Estimates for ideal, clean interfaces

ML-predicted r2SCAN+rVV10 predicts that a Be(10-11)/rhombohedral InSe(0001) stack (remark: this method failed a lab check: work of separation) has a work per unit area to separate the interface into two free surfaces of 0.3 J m⁻².
ML-predicted r2SCAN+rVV10 gives Pm-3m NbRh3(110) on P63/mmc Nb2GaC(0001) a work per unit area to separate the interface into two free surfaces of 5.5 J m⁻².
ML-predicted r2SCAN+rVV10 predicts that a TiC(100)/cubic CuI(100) stack (remark: this method failed a lab check: work of separation) has a work per unit area to separate the interface into two free surfaces of 0.8 J m⁻².
ML-predicted r2SCAN+rVV10 predicts that the Ni(001)/WSi-ended W<sub>5</sub>Si<sub>3</sub>(110) interface (remark: this method has passed no lab check, and failed one on pairs that react) has a reversible work per unit area to separate the interface into two free surfaces of 5 J m⁻².
ML-predicted r2SCAN+rVV10 predicts that a TbZn(111)/RuAl<sub>2</sub>(111) stack (remark: this method failed a lab check: work of separation) has a work per unit area to separate the interface into two free surfaces of 2.8 J m⁻².
ML-predicted r2SCAN+rVV10 gives a Nb<sub>3</sub>S<sub>4</sub>(11-20)/Al(110) stack a work per unit area to separate the interface into two free surfaces of 1 J m⁻².
ML-predicted r2SCAN+rVV10 predicts that Fm-3m Pt(100) on F-43m TaRuSb(110) (remark: this method failed a lab check: work of separation) has a work per unit area to separate the interface into two free surfaces of 4.4 J m⁻².
ML-predicted r2SCAN+rVV10 predicts that an YPt<sub>3</sub>(100)/YCo<sub>5</sub>(0001) stack has a work per unit area to separate the interface into two free surfaces of 4.1 J m⁻².
ML-predicted r2SCAN+rVV10 gives a RuAl(111)/Mo<sub>3</sub>Ga(100) stack a work per unit area to separate the interface into two free surfaces of 5.5 J m⁻².
ML-predicted r2SCAN+rVV10 gives Fm-3m Co2MnGa(100) on I4/mcm AgAuF4(100) (remark: this method failed a lab check: work of separation) a work per unit area to separate the interface into two free surfaces of 3.6 J m⁻².
ML-predicted r2SCAN+rVV10 gives the Rh(111)/Zr-ended SrZrO<sub>3</sub>(010) interface (remark: this method failed a lab check: a work of adhesion's change between two substrates) a reversible work per unit area to separate the interface into two free surfaces of 1.6 J m⁻².
ML-predicted r2SCAN+rVV10 gives P63/mcm Hf5Si3(10-10) on Cmc21 Ca3Ti2O7(100) (remark: this method failed a lab check: work of separation) a work per unit area to separate the interface into two free surfaces of 2.1 J m⁻².
ML-predicted r2SCAN+rVV10 gives a Ta<sub>2</sub>N(10-10)/Pt(110) stack a work per unit area to separate the interface into two free surfaces of 4.9 J m⁻².
ML-predicted r2SCAN+rVV10 gives a MgB<sub>9</sub>N(10-11)/Sr<sub>2</sub>Sn(101) stack a work per unit area to separate the interface into two free surfaces of 2.2 J m⁻².
ML-predicted r2SCAN+rVV10 predicts that Cmcm Pd3S(001) on Pm-3n V3Si(110) has a work per unit area to separate the interface into two free surfaces of 4.8 J m⁻².
ML-predicted r2SCAN+rVV10 predicts that a SrPd<sub>2</sub>(111)/Ag<sub>2</sub>SiS<sub>3</sub>(001) stack (remark: this method failed a lab check: work of separation) has a work per unit area to separate the interface into two free surfaces of 1.7 J m⁻².